Surrogate-model predictions for materials that may not exist:

Calculations on PdZr2S4 (Cm) with ML-r2SCAN meta-GGA yield an ε(0) of 23.

With ML-r2SCAN and r2SCAN+rVV10, we obtain for Cd(H$_{2}$PO$_{4}$)$_{2}$·H$_{2}$O (P$\bar{1}$) an ε(0) of 5.8.

With ML-r2SCAN meta-GGA, we obtain for gadolinium oxide chloride (P4/nmm) an ε(0) of 15.

Calculations on Mg$_{4}$CdSnSe$_{2}$O$_{5}$ (C2) with ML-r2SCANh yield an ε(0) of 9.

Calculations on diantimony trisulfide (Pnma) with ML-r2SCAN and r2SCAN+rVV10 yield an ε(0) of 69.

With ML-r2SCAN meta-GGA, we obtain for Sr$_{3}$In$_{2}$O$_{5}$F$_{2}$ (I4/mmm) an ε(0) of 30.

Calculations on RhTaO4 (P-421m) with ML-r2SCAN meta-GGA yield an ε(0) of 25.

Calculations on Nd2GeCl2 (P-3m1) with ML-r2SCAN and r2SCAN+rVV10 yield an ε(0) of 25.

Calculations on manganese fluorotitanate (Fm$\bar{3}$m) with ML-r2SCAN+U and HSE06 yield an ε(0) of 8.

Calculations on CoInN$_{2}$ (Pna2$_{1}$) with ML-r2SCAN meta-GGA yield an ε(0) of 19.

With ML-r2SCAN+U, we obtain for LuWO4 (P-1) an ε(0) of 18.

With ML-r2SCAN+U, with HSE06's ε∞, we obtain for Y$_{2}$MnZrO$_{6}$ (P2$_{1}$/c) an ε(0) of 24.

Calculations on tricalcium dinitride (R$\bar{3}$c) with ML-r2SCAN meta-GGA yield an ε(0) of 15.

Calculations on Tl$_{2}$Cu$_{2}$SnS$_{4}$ (Fmm2) with ML-r2SCAN and r2SCAN+rVV10 yield an ε(0) of 25.

With ML-r2SCAN meta-GGA, we obtain for Mg2Si5O12 (P21) an ε(0) of 4.5.

Calculations on KNbO3 (Cc) with ML-r2SCAN meta-GGA yield an ε(0) of 48.